Estimates, from a fitted model

Columns: ML-estimated thermal conductivity [W/(m K)]; ML-estimated formation enthalpy [eV/atom]; ML-estimated volume per atom [Å³]; ML-estimated Debye temperature [kelvins]; ML-estimated fusion temperature [kelvin]
Dy13Lu3S24 = 1.50 -2.32 22.3 276 1868
Mg3Al2Ge3O12 [Ia-3d] = 4.42 -2.75 9.90 663 1906
Ag11GeAsS9 = 0.293 -0.18 20.4 174 1005
CrNbDySrO8 = 2.13 -2.91 13.51 370 1652
Ca0.94Mg0.06CO3 [R-3c] = 2.85 -2.51 11.75 502 1350
Ti2LaCsO6 = 1.77 -3.33 13.47 427 1822
FeMgO2 [R-3m] = 7.9 -2.29 9.93 622 2091
Mo4H8P2O13 = 3.39 -1.59 10.67 380 803
Pb0.9Sn0.1S = 1.09 -0.50 26.0 199 1202
Li0.06Na0.94F = 9.2 -2.99 12.24 488 1162
In2Ge2Se7 = 1.09 -0.48 27.2 187 961
BeLiAs2P = 3.44 -0.37 16.87 376 1046
Te6AlTl9 = 0.356 -0.33 32.4 109 799
IrPr2KO6 = 2.16 -2.48 14.39 326 1717
LiY0.33Lu0.67F4 = 3.96 -4.04 11.71 375 1132
Re0.57Rh0.43 = 58 -0.18 14.13 449 2542